Surrogate-model predictions

the TbHg(100) (Pm3̄m)/Zr₅Si₃(101̄0) (P6₃/mcm) interface was studied in ML-predicted r²SCAN+rVV10, where its interface separation energy equals 2.98 J m⁻².
the AlSb(110) (F4̄3m)/CuCl(110) (F4̄3m) interface was studied in ML-predicted r²SCAN+rVV10, where its interface separation energy equals 0.53 J m⁻².
the Ca(111) (Fm3̄m)/YCu₅(0001) (P6/mmm) interface was studied in ML-predicted r²SCAN+rVV10, where its interface separation energy equals 2.24 J m⁻².
P63/mmc WSe2(0001) on Pn-3m Cu2O(110) was studied in ML-predicted r²SCAN+rVV10, where its interface separation energy equals 0.81 J m⁻².
the ZrB₂(101̄1) (P6/mmm)/Mg₃Sb₂(011̄1) (P3̄m1) interface was studied in ML-predicted r²SCAN+rVV10 (remark: this method failed a lab check: work of separation), where its interface separation energy equals 1.3 J m⁻².
the SrHCl(001) (P4/nmm)/Pb₂OClF(010) (Cmme) interface was studied in ML-predicted r²SCAN+rVV10, where its interface separation energy equals 0.33 J m⁻².
the Y₂C(0001) (R3̄m)/Sb₂Te₃(0001) (R3̄m) interface was studied in ML-predicted r²SCAN+rVV10 (remark: this method failed a lab check: work of separation), where its interface separation energy equals 1.98 J m⁻².
NaF(110) (rock salt structure) with a Co(0001) overlayer was studied in ML-predicted r²SCAN+rVV10 (remark: this method failed a lab check: a work of adhesion's change between two substrates), where its work of interfacial separation per unit area equals 0.54 J m⁻².
I41md TaAs(103) on R-3m Ba2PCl(10-14) was studied in ML-predicted r²SCAN+rVV10 (remark: this method failed a lab check: work of separation), where its interface separation energy equals 0.83 J m⁻².
Within ML-predicted r²SCAN+rVV10, the AgCl(100) (Fm3̄m)/KSmS₂(101̄1) (R3̄m) interface is found to have an interface separation energy of 0.67 J m⁻².
Within ML-predicted r²SCAN+rVV10, Pm-3m TmMg(100) on C2/m Ni3Sn4(20-1) is found to have an interface separation energy of 3.1 J m⁻².
the NbTe₄(100) (P4/mcc)/Pt₂Si(112) (I4/mmm) interface was studied in ML-predicted r²SCAN+rVV10, where its interface separation energy equals 1.02 J m⁻².
Within ML-predicted r²SCAN+rVV10, Pnma YF3(010) on Pm-3m BaZrO3(100) is found to have an interface separation energy of 0.65 J m⁻².
R-3m MgB9N(0001) on P-4m2 Ga2AsP(100) [zincblende (110)] was studied in ML-predicted r²SCAN+rVV10, where its interface separation energy equals 1.56 J m⁻².
the CdSnAs₂(100) (I4̄2d)/CdSiAs₂(101) (I4̄2d) interface was studied in ML-predicted r²SCAN+rVV10, where its interface separation energy equals 0.78 J m⁻².
Within ML-predicted r²SCAN+rVV10, the TiRu(111) (Pm3̄m)/Sb₂Te₃(0001) (R3̄m) interface (remark: this method failed a lab check: work of separation) is found to have an interface separation energy of 2.72 J m⁻².